Estimates, from a fitted model

# ML-estimated bulk modulus [GPa]; ML-estimated characteristic Debye temperature [kelvin]; ML-estimated fusion temperature [kelvins]; ML-estimated volume per atom [Å³]
Yb12Ti 19.4, 118, 938, 37.8
rhombohedral Sn2Li2O3 [R-3m] 36.7, 307, 1047, 15.07
Mo2N3 308, 631, 1938, 10.31
Al0.95Si0.05Fe 164, 581, 1609, 12.27
HNO2 12.4, 254, 274, 11.14
SnZrSe 103, 335, 1716, 21.4
Be3In1.96Cr0.04Si6O18 164, 666, 1955, 11.84
Zn3Ge3Mo2P10 94, 397, 1236, 18.05
InSr2BrO3 80, 315, 1749, 17.77
Ge0.05Rh0.95Se2 119, 264, 1350, 18.21
NdCl5O14 21.8, 242, 466, 15.34
Y2Si5 90, 453, 1409, 18.12
Ca0.75Sr0.25 16.3, 199, 986, 46.3
SrSbBrO2 43.8, 227, 1193, 20.3
TlSmS2 45.9, 206, 1553, 26.7
F2 4.01, 157, 78.0, 15.15
Mo3CBr2 60, 228, 1303, 18.39
MnLa 39.9, 186, 1139, 25.8
Ti5Rh4 186, 372, 1779, 14.98
Pt2GaSc2 137, 267, 1775, 17.65
PrGeBiO5 99, 345, 1570, 14.38
Mn0.15In2.85Te2 30.1, 160, 783, 30.4
SrGeS3 38.0, 270, 1207, 24.5
Ga2Cr2C 135, 444, 1391, 12.48
KBrC2N2 9.7, 151, 359, 22.4
SnSc2GeN4 142, 513, 1728, 13.07
Tb2As5F21 19.2, 221, 514, 15.76
YSiPd 118, 327, 1853, 18.44
Ba3SeS6 37.4, 215, 1215, 28.2
Ru5CoHf2Si2 241, 374, 2159, 14.21
Ta4GeTe4 44.5, 174, 1547, 25.9
Ti0.1Hf0.9C 241, 574, 3832, 12.53